Crystal  Method  Remark  Electron Schottky barrier [eV]
P63/mmc MnBi(10-10) on Fm-3m NaCl(100), fit 2  ML-r²SCAN+rVV10 with HSE06 band edges  this method failed a lab check  3.28
Hf3Te2(001)/tetragonal ZrO2(001) Schottky contact  ML-r²SCAN+rVV10 with HSE06 band edges  this method failed a lab check  1.42
LaGa2(10-11)/AlGaN2(010) [wurtzite (10-10)] Schottky contact  ML-r²SCAN+rVV10 with HSE06 band edges  this method failed a lab check  1.96
ZrAl3(001)/tetragonal ZrO2(001) Schottky contact, coincidence cell 2  ML-r²SCAN+rVV10 with HSE06 band edges  this method failed a lab check  0.93
P4/mmm MnPt(001) on I-42d CdSnAs2(110)  ML-r²SCAN+rVV10 with HSE06 band edges  this method failed a lab check  -0.44
Fd-3m PrPt2(100) on P42/mmc PtS(101)  ML-r²SCAN+rVV10 with HSE06 band edges  this method failed a lab check; 4f levels left out  0.71
Pm-3m LaSn3(110) on P-3m1 Ho2O2Se(01-11)  ML-r²SCAN+rVV10 with HSE06 band edges  this method failed a lab check; 4f levels left out  0.90
TiSi2(010) [Fddd]/hexagonal MoS2(0001) Schottky contact  ML-r²SCAN+rVV10 with HSE06 band edges  this method failed a lab check  0.49
Er(10-11)/Li2O(111) Schottky contact  ML-r²SCAN+rVV10 with HSE06 band edges  this method failed a lab check; 4f levels left out  2.26
Pt2Ge3(100)/rhombohedral LaAlO3(11-20) Schottky contact  ML-r²SCAN+rVV10 with HSE06 band edges  this method failed a lab check  1.69
V8N(210)/RaF2(111) Schottky contact  ML-r²SCAN+rVV10 with HSE06 band edges  this method failed a lab check  1.48
Nb3B4(001)/WS2(0001) Schottky contact  ML-r²SCAN+rVV10 with HSE06 band edges  this method failed a lab check  0.57